Al12PdRu8Au3 in #38, (001)-oriented surface by ML-DFT-r2SCAN => workfunction 4.91 eV
film of ScO0.91N0.39 on GaN by ML-r2SCAN with hybrid band edges (remark: a learned potential made the glass; this method failed a lab check) => ΔEc (Sc1O0.91N0.39 relative to GaN) 1.03 eV